ordered W0.5Mo0.5O3 (Pc) by ML-r2SCAN => formation energy -2.18 eV per atom
ordered V3Si0.125Sn0.75Ge0.125 (Pmmm) by ML-r2SCAN => formation energy -0.19 eV per atom
Pt9ZnMg2 (P4/mmm) by ML-r2SCAN => formation energy -0.54 eV per atom
CsCo(SiO3)2 (R-3) by ML-r²SCAN+U => formation energy -2.47 eV per atom
PaTiAl9Co4Pt2 (P21/m) by ML-r2SCAN => formation energy -0.65 eV per atom
MgScZr2N4 (Imma) by ML-r2SCAN => formation energy -1.86 eV per atom
TiVRhGa (C2) by ML-r2SCAN => formation energy -0.64 eV per atom
Zn18Ga15Bi27O10 (P-3m1) by ML-r2SCAN => formation energy -0.39 eV per atom
Pb5Cu(SO3)4Cl4 (C2/c) by ML-r²SCAN+U => formation energy -1.42 eV per atom
Sr21CaCd7O30 (I-43m) by ML-r2SCAN => formation energy -2.51 eV per atom
NaAs2F7·H2O (P21/c) by ML-r2SCAN => formation energy -2.04 eV per atom
TiB (Fm-3m) by ML-r2SCAN => formation energy -0.66 eV per atom
Zr4Nb2Cr2CuGePt2 (Fm-3m) by ML-r2SCAN => formation energy -0.46 eV per atom
Rh4Zr3Te4 (I-42m) by ML-HSEsol => formation energy -1.01 eV per atom
Mg3Au4 (I4/mmm) by ML-r2SCAN => formation energy -0.53 eV per atom
Bi2CdTe4 (R-3m) by ML-r²SCAN+rVV10 => formation energy -0.30 eV per atom
Li6La4O9 (P21/c) by ML-r2SCAN => formation energy -2.89 eV per atom
BaV3O7 (Pmn21) by ML-r²SCAN+U => formation energy -2.72 eV per atom
U8Ti10N21 (C2/m) by ML-r2SCAN => formation energy -1.72 eV per atom
Co2Ni2GeSe6S (P-4m2) by ML-r²SCAN+D4 => formation energy -0.32 eV per atom
CrPt6Zn (P4/mmm) by ML-r²SCAN+D4 => formation energy -0.35 eV per atom
LiGe2As2 (R-3m) by ML-r2SCAN => formation energy -0.22 eV per atom
Cu2CdInSe4 (I-42m) by ML-r2SCAN => formation energy -0.49 eV per atom
TlAg4S3 (P4/mmm) by ML-r2SCAN => formation energy -0.13 eV per atom
RbRhMgBr6 (P-31c) by ML-r²SCAN+rVV10 => formation energy -1.22 eV per atom
Ga2Rh6Ir (C2/m) by ML-r2SCAN => formation energy -0.26 eV per atom
Cr2MnAuN (P4/mmm) by ML-r2SCAN => formation energy -0.42 eV per atom
BaNi5Ge3 (Pmma) by ML-r2SCAN => formation energy -0.38 eV per atom
K3Rh2O6 (R-3) by ML-r2SCAN => formation energy -1.27 eV per atom
Sr4Sb2S (Fd-3m) by ML-r²SCAN+rVV10 => formation energy -1.44 eV per atom
Ac2CeMo3O9 (C2/m) by ML-r²SCAN+U => formation energy -2.95 eV per atom
ScNiSi2 (Pmmn) by ML-r2SCAN => formation energy -0.70 eV per atom